At the ML-r2SCAN+rVV10 level, amorphous Si28C59Ni13 at 2.442 g/cm³ (remark: a learned potential made the glass) shows a modulus of elasticity in tension of 196 GPa.
According to ML-r2SCAN+rVV10, amorphous S28As17Ca55 (remark: a learned potential made the glass) has a modulus of elasticity in tension of 41.7 GPa.